A fitted model's guesses for possibly hypothetical materials (not first-principles results)

C₈Li₈Cl₂N₂OSTe in P1̄, No. 2 / ML-HSE06 / predicted minimum direct band gap with spin-orbit coupling 2.1 eV
Y₃PtIn₃Sn₂ in P3̄m1, No. 164 / ML-r²SCAN / Pugh's ratio B/G 2.8